Surrogate-model predictions for real and hypothetical materials (not simulated directly)

Calculations on β-(InxGa1−x)2O3 (x = 0.125)/β-AlxIn1−xGaO3 (x = 0.5), strained to β-Al0.75Ga1.25O3 (001) with an ML model of a dielectric-dependent hybrid+SOC (remark: this method failed a lab check) yield an electron barrier from the first layer into the second of 0.1 eV.
With an ML model of a dielectric-dependent hybrid+SOC, we obtain for K0.5Ag0.5NbO3/Ba0.5Ca0.5SnO3 on Ba0.5Pb0.5TiO3(001) (remark: this method failed a lab check) an electron barrier from the first layer into the second of 0.6 eV.
With an ML model of a dielectric-dependent hybrid+SOC, we obtain for AgNbO3/PbTiO3, strained to CaTiO3 (001) (remark: this method failed a lab check) an electron barrier from the first layer into the second of 0.5 eV.
Calculations on AgNbO3/KNbO3, strained to SrZr0.75Sn0.25O3 (001) with an ML model of a dielectric-dependent hybrid+SOC (remark: this method failed a lab check) yield an electron barrier from the first layer into the second of 0.0 eV.